Estimated by a model fitted to DFT

ML-estimated hybrid DFT (HSE06) gives a complex of Cu at an interstitial site and a Ta-for-Al substitution in α-aluminum oxide (remark: shallow levels aren't counted) a transition level above valence band (+3/+2) of 4.12 eV.